Machine-learning estimates, not calculations

Calculations on a Pb(111) coating on baddeleyite-type ZrO₂(111) with ML-r2SCAN+rVV10 (remark: this method failed a lab check: a work of adhesion's change between two substrates) yield a work of separation of 0.43 J/m².
With ML-r2SCAN+rVV10, we obtain for a Pm-3n W(100)/P6₃/mmc Co(10-11) stack a work of separation of 5.03 J/m².
Calculations on a Fm-3m HfB₁₂(111)/Pm-3m RuAl(100) stack with ML-r2SCAN+rVV10 yield a work of separation of 6.68 J/m².
With ML-r2SCAN+rVV10, we obtain for a R-3m PdCoO₂(01-12)/Cmcm KCuO₂(110) stack (remark: this method failed a lab check: work of separation) a work of separation of 0.52 J/m².
Calculations on a P6₃/mmc Be(0001)/F-43m GaAs(111)A stack with ML-r2SCAN+rVV10 (remark: this method failed a lab check: work of separation) yield a work of separation of 1.18 J/m².
Calculations on a R-3m RbDyO₂(10-14)/I4mm Pb₂ZrTiO₆(110) [perovskite (100)] stack with ML-r2SCAN+rVV10 yield a work of separation of 1.45 J/m².
With ML-r2SCAN+rVV10, we obtain for P63/mmc Mg(10-10) on Fm-3m LaH2(111) a work of separation of 1.09 J/m².
With ML-r2SCAN+rVV10, we obtain for a F-43m AlP(110)/F-43m GaSb(110) stack a work of separation of 0.74 J/m².
With ML-r2SCAN+rVV10, we obtain for CuPd(110) on HfO2(−111) (baddeleyite structure) (remark: this method failed a lab check: a work of adhesion's change between two substrates) a work of separation of 1.24 J/m².
Calculations on a P-4m2 InGaP₂(100) [zincblende (110)]/R-3m SrCN₂(11-20) stack with ML-r2SCAN+rVV10 yield a work of separation of 0.8 J/m².
Calculations on an I4/mmm Pt₂Si(101)/C2/m Hf₂Te(001) stack with ML-r2SCAN+rVV10 yield a work of separation of 1.99 J/m².
Calculations on a Pnnm Ti₂Se(010)/Pnma ZrGe(001) stack with ML-r2SCAN+rVV10 yield a work of separation of 2.26 J/m².
With ML-r2SCAN+rVV10, we obtain for an Im-3m Ta(111)/R-3 ZnPdF₆(0001) stack (remark: this method failed a lab check: work of separation) a work of separation of 6.4 J/m².
Calculations on Pmmn Ag3Sn(001) on Fm-3m YH2(111) with ML-r2SCAN+rVV10 yield a work of separation of 1.42 J/m².
With ML-r2SCAN+rVV10, we obtain for a Fm-3m Co(111)/R-3m Bi₄Te₃(01-15) stack (remark: this method failed a lab check: work of separation) a work of separation of 1.75 J/m².
With ML-r2SCAN+rVV10, we obtain for a P2₁2₁2₁ ZnO₂H₂(010)/I4/mmm Sr₄As₂O(101) stack a work of separation of 1.76 J/m².
With ML-r2SCAN+rVV10, we obtain for Im-3m W(110) on Fm-3m LaP(100) (remark: this method failed a lab check: work of separation) a work of separation of 2.62 J/m².
Calculations on a P6₃/mmc Mg(10-10)/Fm-3m Pt(111) stack with ML-r2SCAN+rVV10 yield a work of separation of 3.74 J/m².
Calculations on a P4₂/m PdS(101)/Fm-3m CdF₂(110) stack with ML-r2SCAN+rVV10 yield a work of separation of 0.76 J/m².
With ML-r2SCAN+rVV10, we obtain for a Pm-3m ThRh₃(100)/Fddd TiSi₂(010) stack a work of separation of 5.08 J/m².
Calculations on an Im-3m Li(110)/Pbam Ru₅Si₃(100) stack with ML-r2SCAN+rVV10 yield a work of separation of 2.76 J/m².
Calculations on an I4₁/amd Sn(100)/I4/mcm TiSb₂(101) stack with ML-r2SCAN+rVV10 yield a work of separation of 1.21 J/m².
Calculations on an I4₁/amd MoB(001)/C2/m Ni₃Sn₄(001) stack with ML-r2SCAN+rVV10 yield a work of separation of 2.75 J/m².
With ML-r2SCAN+rVV10, we obtain for a R-3m RbLaSe₂(0001)/P-6m2 GaSe(0001) stack a work of separation of 0.16 J/m².
With ML-r2SCAN+rVV10, we obtain for a Pm-3m Sr₃SnO(110)/P2₁/c Sr₂B₂O₅(101) stack (remark: this method failed a lab check: work of separation) a work of separation of 1.37 J/m².
With ML-r2SCAN+rVV10, we obtain for an I4/mcm Cr₅B₃(112)/Fdd2 Sr₃As₄(010) stack (remark: this method failed a lab check: work of separation) a work of separation of 2.44 J/m².
Calculations on a P6₃/mmc Zr(10-10)/Immm Rb₂PtS₂(011) stack with ML-r2SCAN+rVV10 (remark: this method failed a lab check: work of separation) yield a work of separation of 1.34 J/m².
With ML-r2SCAN+rVV10, we obtain for a P-6m2 NbN(10-10)/Im-3m Nb(110) stack a work of separation of 4.14 J/m².
Calculations on a P6₃/mmc BaAgSb(0001)/P3₂21 SiO₂(10-10) stack with ML-r2SCAN+rVV10 yield a work of separation of 1.24 J/m².
Calculations on a P6₃/mmc Nb₄AlC₃(0001)/C2/c Pd₅B₂(100) stack with ML-r2SCAN+rVV10 yield a work of separation of 4.04 J/m².
With ML-r2SCAN+rVV10, we obtain for a P6₃/mmc Dy(10-10)/P6/mmm Li₃N(10-10) stack (remark: this method failed a lab check: work of separation) a work of separation of 1.49 J/m².
With ML-r2SCAN+rVV10, we obtain for P63/mcm Ti5Si3(10-11) on R-3m KSmS2(0001) (remark: this method failed a lab check: work of separation) a work of separation of 0.77 J/m².